# ML estimates for known or invented materials (not simulated directly)

Compound	Symmetry	Case	Theory	Remark	Result
MnTiV2O8	R3	-	ML-r2SCAN+U	-	effective hole mass 8 m_0
Al4Ga5Ge5Mo8	P63/mcm	-	ML-r²SCAN	-	estimated band gap 0.0 eV
amorphous silicon aluminum oxynitride (Si0.51Al0.49O0.896N0.573)	-	-	an ML model of a learned potential	-	density ρ 2.8 g/cc
LiBC4O8	Pnma	neutral O vacancy, O-rich	ML-r2SCAN+rVV10	-	formation enthalpy 3.9 eV
Si2Ni12TeSe3	Cm	-	ML-GGA-PBEsol	-	formation energy per atom -0.3 eV per atom
amorphous barium tantalum strontium silicon oxynitride (Ba0.43Ta0.34Sr0.12Si0.11O1.198N0.281)	-	-	ML-r2SCAN+rVV10	a learned potential made the glass	Young's modulus 56 GPa
Be4PtMg(110) surface	F-43m	from the bulk band edges	ML-HSE	-	E_vac − E_VBM 4.5 eV
InBiSbO6	P42nm	-	ML-r²SCAN	-	average linear thermal expansivity at T = 300 K 6 ppm/K
Tl2Np2RaCl12	Fdd2	-	ML-r2SCAN+rVV10	-	effective hole mass 22 m_0
LaAu3O6	C2/m	at 300 K	ML-r²SCAN	-	isotopically pure κph 12 W/mK
YZr6Sb14Au16(100) surface	Pbcn	-	ML-r²SCAN	-	γ_surf 0.7 J/m2
Os(10-10) contact to ZrNCl monolayer	-	-	ML-r2SCAN+rVV10	-	unrelaxed separation energy per unit area 0.5 J/m2
PtNa2GeSe4(101) surface	I-42m	-	ML-r²SCAN	-	E_vac − E_VBM 4.5 eV
Al5In3Sb3N6	Cc	-	ML-r²SCAN	-	B0 82 GPa
amorphous Ta19Si35Co46	-	-	ML-r²SCAN	a learned potential made the glass; the modulus is about 15% above a fully relaxed glass's	Young's modulus 200 GPa
AuSn4(010)/NiO(100) contact	-	-	ML-r2SCAN+rVV10 with HSE06 band edges	this method failed a lab check	Schottky barrier height for electrons 2.6 eV